Estimated by a model fitted to DFT

When the Ag(111)/Pt2Ge(11-21) interface is calculated with ML-estimated r2SCAN+rVV10, the separation work is 2.39 J m⁻². When the Ir2Si(100)/MoO3(100) interface is calculated with ML-estimated r2SCAN+rVV10 (remark: this method failed a lab check: work of separation), the separation work is 1.46 J m⁻². When Nb(110) on CdF2(110) (fluorite structure) is calculated with ML-estimated r2SCAN+rVV10 (remark: this method failed a lab check: a work of adhesion's change between two substrates), the ideal work of separation (W_sep) is 2.52 J m⁻². We ran ML-estimated r2SCAN+rVV10 on the NbPd3(101)/ZnWO4(110) interface (remark: this method failed a lab check: work of separation) and found that its separation work is 2.83 J m⁻². We ran ML-estimated r2SCAN+rVV10 on the Sr2TiO4(001)/KNbO3(100) interface and found that its separation work is 0.56 J m⁻². We ran ML-estimated r2SCAN+rVV10 on C2/m Ni3Sn4(100) on P-62m Pt2Ge(10-10) and found that its separation work is 2.93 J m⁻². When I41md NbAs(001) on Pnma Cd2GeAs4(001) is calculated with ML-estimated r2SCAN+rVV10 (remark: this method failed a lab check: work of separation), the separation work is 2.52 J m⁻². When P-3m1 Co2AlSi2(11-20) on P213 RuSi(110) is calculated with ML-estimated r2SCAN+rVV10 (remark: this method failed a lab check: work of separation), the separation work is 3.99 J m⁻². We ran ML-estimated r2SCAN+rVV10 on the wolframite-structured MgWO4(−111)/Os(0001) interface (remark: this method failed a lab check: a work of adhesion's change between two substrates) and found that its ideal work of separation (W_sep) is 1.43 J m⁻². We ran ML-estimated r2SCAN+rVV10 on Ca(111) on TiAl-ended Ti3AlC(001) (antiperovskite structure) (remark: this method has passed no lab check, and failed one on pairs that react) and found that its ideal work of separation (W_sep) is 1.54 J m⁻². We ran ML-estimated r2SCAN+rVV10 on the FePd(001)/Ti3AlC(100) interface and found that its separation work is 4.98 J m⁻². We ran ML-estimated r2SCAN+rVV10 on the V2C(110)/LaInO3(001) interface (remark: this method failed a lab check: work of separation) and found that its separation work is 3.41 J m⁻². We ran ML-estimated r2SCAN+rVV10 on the AlP(111)B/CdF2(111) interface and found that its separation work is 1.85 J m⁻². When the HfSi2(001)/W2B(101) interface is calculated with ML-estimated r2SCAN+rVV10, the separation work is 4.27 J m⁻². We ran ML-estimated r2SCAN+rVV10 on the Cu(100)/ZnSnP2(100) interface (remark: this method failed a lab check: work of separation) and found that its separation work is 1.71 J m⁻². We ran ML-estimated r2SCAN+rVV10 on the Mo3Ge(100)/VP(10-10) interface and found that its separation work is 3.32 J m⁻². We ran ML-estimated r2SCAN+rVV10 on R-3m Bi4Te3(10-14) on R-3m TlBiTe2(0001) and found that its separation work is 0.4 J m⁻². When Co(0001) on Ti-ended Ti3AlC2(0001) (312 MAX structure) is calculated with ML-estimated r2SCAN+rVV10 (remark: this method has passed no lab check, and failed one on pairs that react), the ideal work of separation (W_sep) is 4.84 J m⁻². When the PdGa(100)/GaGeTe(0001) interface is calculated with ML-estimated r2SCAN+rVV10 (remark: this method failed a lab check: work of separation), the separation work is 0.59 J m⁻². When the TaSi2(10-10)/TaC(100) interface is calculated with ML-estimated r2SCAN+rVV10, the separation work is 2.58 J m⁻². When the Bi2Ti4O11(100)/LiBr(100) interface is calculated with ML-estimated r2SCAN+rVV10, the separation work is 0.26 J m⁻². We ran ML-estimated r2SCAN+rVV10 on Re(0001) on Sb2O3(100) (valentinite structure) (remark: this method failed a lab check: a work of adhesion's change between two substrates) and found that its ideal work of separation (W_sep) is 0.7 J m⁻². When Pnnm CuSe2(101) on Fm-3m LaTe(100) is calculated with ML-estimated r2SCAN+rVV10, the separation work is 2.16 J m⁻². When the HoTe(100)/MnTiO3(0001) interface is calculated with ML-estimated r2SCAN+rVV10 (remark: this method failed a lab check: work of separation), the separation work is 1.37 J m⁻². When Ta(110) on Li2SiO3(100) (lithium metasilicate structure) is calculated with ML-estimated r2SCAN+rVV10 (remark: this method failed a lab check: a work of adhesion's change between two substrates), the ideal work of separation (W_sep) is 0.81 J m⁻². We ran ML-estimated r2SCAN+rVV10 on Pm-3m BaNbO3(100) on R-3m HgIn(10-14) and found that its separation work is 1.07 J m⁻². When the BiO2(111)/ZnCN2(110) interface is calculated with ML-estimated r2SCAN+rVV10, the separation work is 0.83 J m⁻². We ran ML-estimated r2SCAN+rVV10 on F-43m CdSe(111)A on R-3m Bi2Te2S(0001) and found that its separation work is 0.31 J m⁻². We ran ML-estimated r2SCAN+rVV10 on R-3m GeSb2Te4(0001) on P-6m2 GaSe(0001) and found that its separation work is 0.21 J m⁻². When the Ni2Si(100)/YbSi2(10-11) interface is calculated with ML-estimated r2SCAN+rVV10, the separation work is 3.01 J m⁻². When the PrH2(111)/InF3(0001) interface is calculated with ML-estimated r2SCAN+rVV10 (remark: this method failed a lab check: work of separation), the separation work is 2.16 J m⁻². When the BaSe(100)/SrSb2O6(10-12) interface is calculated with ML-estimated r2SCAN+rVV10, the separation work is 0.75 J m⁻².